Formula  Space group  System  Functional  Remark  Result
monoclinic Sr₃Ta₂O₈  C2/c  300 K  ML-r2SCAN  -  isotope-pure lattice thermal conductivity (LTC) 3.9 W m⁻¹ K⁻¹
monoclinic Ni₂CuO₂  P2/m  -  ML-r2SCAN  -  free-carrier plasma frequency 2.48 eV
monoclinic Ti₇Ag₄Pt₁₂W  P2₁/c  -  ML-r2SCAN  without LO-TO splitting  highest-frequency Γ mode without LO–TO splitting 275 cm-1
Pm-3m HfRu(111) on P-4m2 Si3Ge(112) [diamond structure (110)]  -  -  ML-r2SCAN+rVV10 with HSE06 band edges  this method failed a lab check  n-SBH 0.41 eV
hexagonal Ru  P6₃/mmc  dilute Sb impurity  ML-r2SCAN  -  heat of solution with respect to the pure elemental solute 1.01 eV
orthorhombic NbCrAl  Pnma  (210) surface plane  ML-r2SCAN  -  H adsorption energy (r2SCAN) -0.98 eV
germanium aluminum tantalum oxynitride glass (Ge₀.₅₄Al₀.₂₇Ta₀.₁₉O₁.₅₅N₀.₂₇₃)  -  -  an ML model of a learned potential  -  mass per unit volume 4.38 g/cc
Be4Zn9Rh2  P-3c1  (10-12) surface  ML-r2SCAN  -  surface energy 1.35 J/m2
Ge₀.₅Si₀.₅–Ge₀.₅₃₁₂₅Si₀.₄₆₈₇₅ heterointerface (substrate: Si(001))  -  -  ML-HSE06 + spin-orbit coupling  this method failed a lab check  valence band offset ΔE_v (positive if lower in Si₀.₄₆₈₇₅Ge₀.₅₃₁₂₅) -0.03 eV
SnSb2O6  C2/m  -  ML-r2SCAN and r2SCAN+rVV10  -  ε(0) 19.1
monoclinic ZnTeO₄  P2/c  (101̄) surface plane, from the bulk band edges  ML-r2SCAN  -  E_vac − E_VBM 8.04 eV
Pnnm FeSe₂(010)/R3m InGaZnO₄(112̄0)  -  -  ML-r2SCAN+rVV10  this method failed a lab check  interfacial work of separation 0.79 J/m2